| compound | space group | case | functional | remark | result |
|---|---|---|---|---|---|
| CsNaTe | P4/nmm | tellurium-site bromine | ML-r²SCAN+rVV10 with HSE06 band edges | further charges may be stable | ε(0/+) − Ev 2.80 eV |
| two-layer CrBr3 slab | - | - | ML-r²SCAN+rVV10 | this method failed a lab check | separation energy per unit area 0.202 J/m^2 |
| NbTe4 | P4/mcc | (100) surface | ML-DFT-r2SCAN | - | electron work function 4.76 eV |
| SnGe2O4 | I41/acd | - | ML-DFT-r2SCAN | - | optical dielectric constant calculated with r2SCAN 4.78 |
| amorphous SiO2/HfO2 with an oxide layer of 75% P and 25% Pa | - | - | ML-DFT-r2SCAN | a learned potential made the glass; this method failed a lab check; the HfO2 is largely crystalline | threshold voltage shift -0.555 V |
| ZrTi3Co6P2 | F-43m | - | ML-DFT-r2SCAN | - | enthalpy of formation -0.59 eV/atom |
| CsKCu4P2 | I-4m2 | - | ML-DFT-HSE06 | - | estimated band gap Eg 1.36 eV |
| La12Zn2PbN9 | P4/nmm | (112) surface | ML-DFT-r2SCAN | - | electron work function 2.25 eV |
| C14H15ClO2S | P-1 | (1-10) surface | ML-r²SCAN+rVV10 | - | valence band maximum below the vacuum level 5.39 eV |
| Sc6Co4Sn3Pd16Pt10 | P4/mbm | - | ML-DFT-r2SCAN | - | plasma frequency 2.73 eV |
| amorphous Ta2O5–Bi2O3 (90 mol% Ta2O5, 10 mol% Bi2O3) | - | - | ML-r²SCAN+rVV10 | a learned potential made the glass | energy of formation -2.92 eV/atom |
| Ag3Ce2ZrSe6 | C2/m | - | ML-DFT-r2SCAN | - | estimated band gap Eg 0.00 eV |
| Zr | Im-3m | dilute Sn solute | ML-DFT-r2SCAN | - | enthalpy of dissolution of the solute from its elemental form -1.39 eV |
| MoIn3Si8Sb12 | P1 | (1-11) surface | ML-DFT-r2SCAN | - | γ_surf 0.56 J/m^2 |
| PtWSe3 | R-3m | - | ML-r²SCAN+rVV10 | - | estimated band gap Eg 0.00 eV |
| amorphous Fe66Cu28Si6 (at.%) | - | - | ML-DFT-r2SCAN | a learned potential made the glass | density (d) 7.77 g cm⁻³ |